A fitted model's guesses for materials that may not exist (not first-principles results)

With ML-r2SCAN+rVV10 with HSE06 band edges, we obtain for TiAl(101) on SiO2(101) (α-cristobalite structure) a Φ$_{Bn}$ of 3.3 eV.

Calculations on the SiO$_2$ (101) (α-cristobalite structure)/Na (110) interface with ML-r2SCAN+rVV10 with HSE06 band edges yield a Φ$_{Bn}$ of 2.0 eV.

With ML-r2SCAN+rVV10 with HSE06 band edges, we obtain for Ag(111) on Ga2O3(100) (β-gallia structure) a Φ$_{Bn}$ of 0.5 eV.

Calculations on Mo(110) on LaInO3(001) (orthorhombic perovskite structure) with ML-r2SCAN+rVV10 with HSE06 band edges yield a Φ$_{Bn}$ of 0.8 eV.

With ML-r2SCAN+rVV10 with HSE06 band edges, we obtain for the MgCO$_3$ (10$\bar{1}$4) (calcite structure)/Pd (001) interface a Φ$_{Bn}$ of 3.1 eV.

With ML-r2SCAN+rVV10 with HSE06 band edges, we obtain for the Al$_2$O$_3$ (01$\bar{1}$2) (corundum structure)/CuAu (101) interface a Φ$_{Bn}$ of 4.4 eV.

With ML-r2SCAN+rVV10 with HSE06 band edges, we obtain for the C (001) (diamond structure)/CuZn (110) interface a Φ$_{Bn}$ of 4.5 eV.

With ML-r2SCAN+rVV10 with HSE06 band edges, we obtain for Pt(111) on YAlO3(010) (orthorhombic perovskite structure) a Φ$_{Bn}$ of 4.6 eV.

Calculations on the HfO$_2$ (111) (baddeleyite structure)/Zn (0001) interface with ML-r2SCAN+rVV10 with HSE06 band edges yield a Φ$_{Bn}$ of 1.5 eV.

Calculations on the AlN (10$\bar{1}$0) (wurtzite structure)/RuAl (110) interface with ML-r2SCAN+rVV10 with HSE06 band edges yield a Φ$_{Bn}$ of 3.1 eV.

Calculations on the ZnWO$_4$ (010) (wolframite structure)/Pt (001) interface with ML-r2SCAN+rVV10 with HSE06 band edges yield a Φ$_{Bn}$ of 1.2 eV.

With ML-r2SCAN+rVV10 with HSE06 band edges, we obtain for TiAl(101) on Nb2O5(110) (B-type pentoxide structure) a Φ$_{Bn}$ of 0.3 eV.